Estimates, from a fitted model

compound | ML-estimated c lattice parameter [nm]
tetragonal B2CdMo2 (P4/mbm): 0.571
CuTaIr2 (R-3m): 0.834
hexagonal AgCFO3Zn (P-62m): 0.680
tetragonal Ga4GeSn4S12 (P-421c): 0.987
trigonal NiSnTeO6 (P321): 0.751
Co4HoGe3 (I4/mcm): 0.680
Ni1.63Cu0.37P (P-62m): 0.3689
hexagonal Ni6Si2.64P0.36 (P-62m): 0.4997
hexagonal ErTeSi (P6/mmm): 1.035
MgMn6Si6 (P6/mmm): 0.734
Mg3Zn2Zr3H2O12 (P42/n): 0.920
Cs3Mo2ClO7 (P63/mmc): 1.004
Ag9Ce0.97La0.03Te6 (I4/m): 0.732
NbB6O12 (R-3): 1.148
rhombohedral Li3Ca0.8Sr0.2MnN3 (R-3): 1.084
hexagonal Ca10Si3Rh7 (P63/mcm): 0.952
hexagonal CeC3 (P63/mmc): 0.791
hexagonal Nd3Ni3Bi7 (P63/m): 0.676
tetragonal NaFeSb (P4/nmm): 0.763
tetragonal SrGaN (P4/nmm): 0.787
Sr5Fe0.5As2.5 (I4/mcm): 1.339
CrB6 (P6/mmm): 0.612
hexagonal Mg3Ni3PAs2 (P-62m): 0.4832
tetragonal Zn0.38Fe0.62Cu2GeSe4 (I-42m): 1.154
tetragonal CsPb (I41/acd): 1.789
Ga5Rh10Br4 (I4/mcm): 0.864
La0.85Ce0.15Au0.97Sb2 (P4/nmm): 1.188
tetragonal Sr3Y2Fe2As2O5 (I4/mmm): 1.928
hexagonal Ba5Sb3O12F (P63/m): 0.901
tetragonal Pr(GaAu)2 (I4/mmm): 0.962
hexagonal ZrCo6Si6 (P6/mmm): 0.651
rhombohedral Ge0.58Sn0.42Bi2Te4 (R-3m): 3.832